A fitted model's guesses for known or invented materials (not calculations)

CoGaSe3 [Pnma, orthorhombic] was studied in ML-r²SCAN+D4, where its estimated band gap equals 0.94 eV.